A fitted model's guesses for materials that may not exist

Q: What does ML-r2SCAN meta-GGA give for Al8 Hf2 Ir1 in P4/mmm?
A: The resistivity at 300 K is 16 μΩ cm.

Q: What does ML-PBEsol with spin–orbit coupling give for Ga1 W1 in P4/nmm?
A: The resistivity at 300 K is 22 μΩ cm.

Task: estimate the ML-r2SCAN meta-GGA result for Os1 Re1 Ru1 in I-43d.
Answer: resistivity at 300 K 17 μΩ cm

Task: estimate the ML-GGA-PBEsol result for Al3 Au1 Cu3 Ga4 Pd1 Zr4 in P6_3/mcm.
Answer: resistivity at 300 K 45 μΩ cm

Q: What does ML-r2SCAN meta-GGA give for As1 Hf2 Zr1 in Cmmm?
A: The resistivity at 300 K is 33 μΩ cm.

Task: estimate the ML-r2SCAN meta-GGA result for C2 Hf2 Nb1 Pt1 in P6_3/mmc.
Answer: resistivity at 300 K 42 μΩ cm

Task: estimate the ML-r2SCAN meta-GGA result for C1 Ga6 Hf10 in P-31m.
Answer: resistivity at 300 K 122 μΩ cm

Q: What does ML-r2SCAN meta-GGA give for ordered Fe5Si0.5Ge0.5Pb in Imma?
A: The resistivity at 300 K is 44 μΩ cm.

Task: estimate the ML-PBEsol with spin–orbit coupling result for Sc3Be10Sn3N2 in F222.
Answer: resistivity at 300 K 26 μΩ cm

Task: estimate the ML-r2SCAN meta-GGA result for Au2 Hg4 Ni6 O9 Sc9 in I4/mmm.
Answer: resistivity at 300 K 26 μΩ cm

Task: estimate the ML-r2SCAN meta-GGA result for Ba1 Ga2 in P6/mmm.
Answer: resistivity at 300 K 78 μΩ cm

Task: estimate the ML-r2SCAN meta-GGA result for Au1 Ca3 Cu1 in P2/c.
Answer: resistivity at 300 K 27 μΩ cm

Q: What does ML-GGA-PBEsol give for ScHgIn in R-3c?
A: The resistivity at 300 K is 37 μΩ cm.

Task: estimate the ML-r2SCAN meta-GGA result for TaP (tantalum monophosphide) in P-6m2.
Answer: resistivity at 300 K 20 μΩ cm

Task: estimate the ML-r2SCAN meta-GGA result for Ag5 Ca2 Cd5 in C2/m.
Answer: resistivity at 300 K 12 μΩ cm

Q: What does ML-r2SCAN meta-GGA give for Co24 Cu3 Mg1 Sc48 in P-43m?
A: The resistivity at 300 K is 158 μΩ cm.

Q: What does ML-r2SCAN meta-GGA give for Al4 Mo4 Rh1 Ru7 in P4mm?
A: The resistivity at 300 K is 31 μΩ cm.

Q: What does ML-r2SCAN meta-GGA give for Au3 In1 Mg1 Mn1 Sb2 in R3m?
A: The resistivity at 300 K is 29 μΩ cm.

Q: What does ML-GGA-PBEsol give for Ga1 In16 Mg6 Pd6 in P-6m2?
A: The resistivity at 300 K is 19 μΩ cm.

Q: What does ML-r2SCAN meta-GGA give for Li2HfPd2Ag in P4/mmm?
A: The resistivity at 300 K is 12 μΩ cm.

Q: What does ML-r2SCAN meta-GGA give for Al3 Rh1 Tb2 in R-3m?
A: The resistivity at 300 K is 30 μΩ cm.

Task: estimate the ML-r2SCAN meta-GGA result for Mg12 S31 Sc3 Ti15 in P-62m.
Answer: resistivity at 300 K 100 μΩ cm

Q: What does ML-r2SCAN meta-GGA give for B3 Ge1 S3 Sc6 Se2 in P4mm?
A: The resistivity at 300 K is 26 μΩ cm.

Task: estimate the ML-PBEsol with spin–orbit coupling result for Ca1 Rh2 in P6_3/mmc.
Answer: resistivity at 300 K 51 μΩ cm

Task: estimate the ML-PBEsol with spin–orbit coupling result for Al2 Tb3 in P4_2/mnm.
Answer: resistivity at 300 K 210 μΩ cm

Q: What does ML-r2SCAN meta-GGA give for Au3MgB in R32?
A: The resistivity at 300 K is 25 μΩ cm.

Q: What does ML-PBEsol with spin–orbit coupling give for Sr2MgIn in Cmcm?
A: The resistivity at 300 K is 64 μΩ cm.

Task: estimate the ML-GGA-PBEsol result for TiCo3 in Fm-3m.
Answer: resistivity at 300 K 21 μΩ cm

Task: estimate the ML-r2SCAN meta-GGA result for Bi4 Ni1 Pd2 in C2/m.
Answer: resistivity at 300 K 21 μΩ cm

Task: estimate the ML-GGA-PBEsol result for B1 Co3 Gd1 Zn1 in P6/mmm.
Answer: resistivity at 300 K 34 μΩ cm

Task: estimate the ML-r2SCAN meta-GGA result for Ge6 Lu2 Ni1 in C2/m.
Answer: resistivity at 300 K 32 μΩ cm

Task: estimate the ML-PBEsol with spin–orbit coupling result for Cr2 Se1 in P4/nmm.
Answer: resistivity at 300 K 91 μΩ cm